Values estimated by a neural network (not simulated directly):

ML-r2SCAN meta-GGA gives WP2/O-terminated diamond(001) an interfacial energy per unit area (γ_int) of -0.8 J/m².

ML-r2SCAN meta-GGA predicts that Pd2Ge/ZnSe(110) has an interfacial energy per unit area (γ_int) of 1.2 J/m².

ML-r2SCAN meta-GGA predicts that Pt3Sn/InGaP2(001) has an interfacial energy per unit area (γ_int) of 0.1 J/m².

ML-r2SCAN meta-GGA predicts that TiZn2/Ga2AsP(001) has an interfacial energy per unit area (γ_int) of 0.4 J/m².

ML-r2SCAN meta-GGA gives Zr2Ga/GaN(000-1) an interfacial energy per unit area (γ_int) of -1.5 J/m².

ML-r2SCAN meta-GGA predicts that CoSn2/Si(001) has an interfacial energy per unit area (γ_int) of 0.7 J/m².

ML-r2SCAN meta-GGA predicts that TaNi2/CdSe(000-1) has an interfacial energy per unit area (γ_int) of 0.9 J/m².

ML-r2SCAN meta-GGA gives SrSi/H-terminated diamond(001) an interfacial energy per unit area (γ_int) of 0.7 J/m².